Surrogate-model predictions

When Ca on Ga's site next to Ga on N's site in wurtzite GaN (P63mc) is calculated with ML-estimated HSE06 (remark: shallow levels aren't counted), the trap level Et − Ev (-/2-) is 3.06 eV.

We ran ML-predicted HSE06 on Al_Zr–N_i in baddeleyite (ZrO2) (remark: shallow levels aren't counted) and found that its trap level Et − Ev (4+/2+) is 0.58 eV.

When P on Ge's site next to Ti on Ge's site in α-quartz GeO2 (P3121) is calculated with ML-estimated HSE06 (remark: shallow levels aren't counted), the trap level Et − Ev (+/-) is 5.07 eV.

When F on Sb's site next to P on Sb's site in zinc-blende GaSb (F-43m) is calculated with ML-estimated HSE06 (remark: shallow levels aren't counted), the trap level Et − Ev (0/2-) is 0.67 eV.

When Sb_C–H_i in diamond (C) is calculated with ML-estimated HSE06 (remark: shallow levels aren't counted), the trap level Et − Ev (+/0) is 2.49 eV.

When Te_Si–Cu_i in Si is calculated with ML-HSE06 (remark: shallow levels aren't counted), the trap level Et − Ev (3+/2+) is 0.15 eV.

We ran surrogate HSE06 on N_O–Te_O in α-quartz SiO2 (P3_221, No. 154) (remark: shallow levels aren't counted) and found that its trap level Et − Ev (+/0) is 3.2 eV.

When Se on Si's site next to a vacancy of C in 3C-SiC (F-43m) is calculated with surrogate HSE06 (remark: shallow levels aren't counted), the trap level Et − Ev (2+/+) is 1.32 eV.

When Hf_Ga–Ga_i in GaP is calculated with ML-HSE06 (remark: shallow levels aren't counted), the trap level Et − Ev (2+/0) is 1.58 eV.

We ran ML-predicted HSE06 on C on Al's site next to a vacancy of N in wurtzite AlN (P63mc) (remark: shallow levels aren't counted) and found that its trap level Et − Ev (2+/+) is 2.88 eV.

We ran estimated HSE06 on Mg_Ti–W_Ti in rutile TiO2 (P4_2/mnm, No. 136) (remark: shallow levels aren't counted) and found that its acceptor ionization energy (0/-) is 2.77 eV.

We ran ML-HSE06 on C_O–Co_i in monoclinic HfO2 (P2_1/c, No. 14) (remark: shallow levels aren't counted) and found that its trap level Et − Ev (5+/3+) is 2.21 eV.

We ran ML-estimated HSE06 on C_B–Na_B in BN (F-43m, No. 216) (remark: shallow levels aren't counted) and found that its trap level Et − Ev (+/0) is 0.75 eV.

We ran ML-estimated HSE06 on Ag on Si's site next to a vacancy of Si in zinc-blende SiGe (F-43m) (an ordered alloy) (remark: shallow levels aren't counted) and found that its trap level Et − Ev (+/0) is 0.1 eV.

We ran surrogate HSE06 on Se on O's site next to interstitial K in θ-Al2O3 (C2/m) (remark: shallow levels aren't counted) and found that its trap level Et − Ev (+/-) is 6.14 eV.

When B_Mg–Zr_Mg in MgO is calculated with ML-estimated HSE06 (remark: shallow levels aren't counted), the trap level Et − Ev (3+/2+) is 4.42 eV.

We ran estimated HSE06 on F_O–P_O in C-type Sc2O3 (remark: shallow levels aren't counted) and found that its trap level Et − Ev (8+/6+) is 0.74 eV.

We ran ML-estimated HSE06 on C_In–O_P in InP (remark: shallow levels aren't counted) and found that its trap level Et − Ev (2+/+) is 0.82 eV.

We ran ML-estimated HSE06 on C_O–C_O in α-SnO (remark: shallow levels aren't counted) and found that its trap level Et − Ev (+/0) is 0.5 eV.

When Cl on O's site next to Fe on Ce's site in ceria (CeO2) is calculated with surrogate HSE06 (remark: shallow levels aren't counted), the trap level Et − Ev (-/2-) is 3.25 eV.

When S on As's site next to Ti on Ga's site in CuAu-I ordered InGaAs2 (P-4m2) (an ordered alloy) is calculated with ML-predicted HSE06 (remark: shallow levels aren't counted), the trap level Et − Ev (2+/0) is 0.49 eV.

When P_O–V_O in monoclinic Ga2O3 is calculated with ML-predicted HSE06 (remark: shallow levels aren't counted), the trap level Et − Ev (+/-) is 3.36 eV.

When B_Si–Sn_Si in beta-Si3N4 (P6_3/m, No. 176) is calculated with ML-predicted HSE06 (remark: shallow levels aren't counted), the acceptor ionization energy (0/-) is 0.9 eV.

When Fe_Si–Mg_Zr in zircon (ZrSiO4) is calculated with surrogate HSE06 (remark: shallow levels aren't counted), the acceptor ionization energy (0/-) is 0.82 eV.

We ran ML-HSE06 on Na on Zn's site next to interstitial Be in zinc-blende ZnS (F-43m) (remark: shallow levels aren't counted) and found that its trap level Et − Ev (+/-) is 3.06 eV.

When Ga_O–P_La in A-type La2O3 is calculated with surrogate HSE06 (remark: shallow levels aren't counted), the trap level Et − Ev (2-/3-) is 4.51 eV.

When F_O–S_O in c-In2O3 is calculated with estimated HSE06 (remark: shallow levels aren't counted), the trap level Et − Ev (5+/3+) is 0.53 eV.

We ran ML-predicted HSE06 on Al_Hf–In_Hf in ordered Hf0.5Zr0.5O2 (Pc, No. 7) (ordered alloy phase) (remark: shallow levels aren't counted) and found that its trap level Et − Ev (0/2-) is 1.48 eV.

We ran estimated HSE06 on Al on Ga's site next to O on As's site in zinc-blende GaAs (F-43m) (remark: shallow levels aren't counted) and found that its trap level Et − Ev (+/-) is 0.89 eV.

When Fe_Hf–Y_Si in zircon-type HfSiO4 is calculated with ML-HSE06 (remark: shallow levels aren't counted), the trap level Et − Ev (2+/+) is 0.26 eV.

We ran surrogate HSE06 on Mo_Zn–Ta_Zn in ZnO (remark: shallow levels aren't counted) and found that its trap level Et − Ev (4+/3+) is 1.08 eV.

When C on Al's site next to F on As's site in zinc-blende AlAs (F-43m) is calculated with ML-estimated HSE06 (remark: shallow levels aren't counted), the trap level Et − Ev (3+/2+) is 0.33 eV.